Surrogate-model predictions

{"formula": "film of monoclinic TaAs2(20-1) on TiSi2(001) [Fddd]", "xc": "surrogate r2SCAN+rVV10", "work of separation [J/m²]": 2.3}
{"formula": "Pnma Nb2C(100) on P42/mnm GeO2(100)", "xc": "surrogate r2SCAN+rVV10", "remark": "this method failed a lab check: work of separation", "work of separation [J/m²]": 2.6}
{"formula": "Im-3m W(100) on Pm-3m Pd3Sn(100)", "xc": "surrogate r2SCAN+rVV10", "work of separation [J/m²]": 4.7}
{"formula": "C2/c LaNbO4(010) on Fm-3m Na2Te(111)", "xc": "surrogate r2SCAN+rVV10", "work of separation [J/m²]": 0.4}
{"formula": "film of orthorhombic ZrGe2(021) on cubic Cu3TaS4(110)", "xc": "surrogate r2SCAN+rVV10", "remark": "this method failed a lab check: work of separation", "work of separation [J/m²]": 0.8}
{"formula": "film of monoclinic ZrTe3(001) on tetragonal MnPd(110)", "xc": "surrogate r2SCAN+rVV10", "work of separation [J/m²]": 1.4}
{"formula": "film of tetragonal MoO2(101) on trigonal SrGeTeO6(0001)", "xc": "surrogate r2SCAN+rVV10", "remark": "this method failed a lab check: work of separation", "work of separation [J/m²]": 0.6}
{"formula": "Co(0001)/FeB-type TiSi(110) interface", "xc": "surrogate r2SCAN+rVV10", "remark": "this method has passed no lab check, and failed one on pairs that react", "work of separation [J/m²]": 3.5}
{"formula": "film of CsCl-type TmTl(100) on tetragonal Dy2O2Te(101)", "xc": "surrogate r2SCAN+rVV10", "remark": "this method failed a lab check: work of separation", "work of separation [J/m²]": 2.2}
{"formula": "film of fluorite-type NiSi2(111) on α-Bi2Ti4O11(20-1)", "xc": "surrogate r2SCAN+rVV10", "remark": "this method failed a lab check: work of separation", "work of separation [J/m²]": 1}
{"formula": "film of cubic Nb3Pt(110) on tetragonal TiAl(101)", "xc": "surrogate r2SCAN+rVV10", "work of separation [J/m²]": 4.1}
{"formula": "film of tetragonal TiAl3(112) on monoclinic Lu2WO6(100)", "xc": "surrogate r2SCAN+rVV10", "remark": "this method failed a lab check: work of separation", "work of separation [J/m²]": 1.4}
{"formula": "film of hexagonal NbN(10-12) on tetragonal Hf3Te2(001)", "xc": "surrogate r2SCAN+rVV10", "work of separation [J/m²]": 1.7}
{"formula": "I-42m V3S(100) on P42/mnm IrO2(110)", "xc": "surrogate r2SCAN+rVV10", "work of separation [J/m²]": 4.4}
{"formula": "film of hexagonal Ti3Se4(10-10) on orthorhombic Mo2C(010)", "xc": "surrogate r2SCAN+rVV10", "work of separation [J/m²]": 2.5}
{"formula": "film of cubic LaPd3(100) on orthorhombic BaAg2(011)", "xc": "surrogate r2SCAN+rVV10", "work of separation [J/m²]": 2.1}
{"formula": "Ni(111)/TaN(110) (rock salt type) interface", "xc": "surrogate r2SCAN+rVV10", "remark": "this method has passed no lab check, and failed one on pairs that react", "work of separation [J/m²]": 4}
{"formula": "film of cubic LuPd(110) on ferroelectric orthorhombic HfO2(100)", "xc": "surrogate r2SCAN+rVV10", "remark": "this method failed a lab check: work of separation", "work of separation [J/m²]": 1.8}
{"formula": "film of cubic LaH2(111) on cubic V3Sb(100)", "xc": "surrogate r2SCAN+rVV10", "work of separation [J/m²]": 2}
{"formula": "R-3m Ti5Al2C3(0001) on I4/mmm Ca2ZnN2(001)", "xc": "surrogate r2SCAN+rVV10", "remark": "this method failed a lab check: work of separation", "work of separation [J/m²]": 3.6}
{"formula": "film of rhombohedral Sb(0001) on cubic Cu3Au(100)", "xc": "surrogate r2SCAN+rVV10", "work of separation [J/m²]": 1.5}
{"formula": "film of cubic VN(100) on tetragonal BaNb4O6(001)", "xc": "surrogate r2SCAN+rVV10", "work of separation [J/m²]": 2.3}
{"formula": "Rh(111)/scheelite-type LiYF4(112) interface", "xc": "surrogate r2SCAN+rVV10", "remark": "this method failed a lab check: a work of adhesion's change between two substrates", "work of separation [J/m²]": 0.6}
{"formula": "Fm-3m Cu(111) on I4/mmm NbGa3(001)", "xc": "surrogate r2SCAN+rVV10", "work of separation [J/m²]": 3}